Approximate values from a learned model for known or invented materials (not calculations).

We ran ML-DFT (r2SCAN) on MnV3Ga2 (Cmmm, orthorhombic) and found that its CIELAB lightness L* is 78.6.

When Ta2VRu3 (P2/c, monoclinic) is calculated with ML-DFT (r2SCAN), the interband ε2 at 2 eV is 34.3.

When Yb5Si16Ni46Sn3Au2 (P4/mmm) is calculated with ML-DFT (r2SCAN), the electronic density of states at the Fermi level N(EF) is 0.70 per eV per atom.

When TlMgMnCl5 (C2/c, monoclinic) is calculated with ML-r²SCAN+U+rVV10, the total magnetic moment per atom is 0.000 μ_B/atom.

We ran ML-DFT (r2SCAN) on Am(YF4)2 (C2/m) and found that its formation energy E_f calculated with spin–orbit coupling (SOC) is -3.77 eV/atom.

We ran ML-DFT (r2SCAN) on a (110)-oriented surface of Sr2Si3O8 (C2/m, monoclinic) (from the bulk band edges) and found that its conduction band minimum below the vacuum level is 0.88 eV.

We ran ML-DFT (r2SCAN) on Y2Sc8Cu12Ge11Sb3 (I4mm, tetragonal) and found that its C_abs/V of a small sphere in water (400–700 nm) is 13.1 μm²/μm³.

We ran ML-DFT (r2SCAN) on Ca7MgAl2Ag3Pd2 (P-3m1, trigonal) and found that its speed of longitudinal sound waves is 4.11 km s⁻¹.